Surrogate-model predictions

Sn(100) on top of Li(111) by ML-estimated r²SCAN+rVV10 → work of separation W_sep 1.5 J/m^2
TiIr₃(100) on top of Sm₂O₂Se(01-11) by ML-estimated r²SCAN+rVV10 (remark: this method failed a lab check: work of separation) → work of separation W_sep 2.3 J/m^2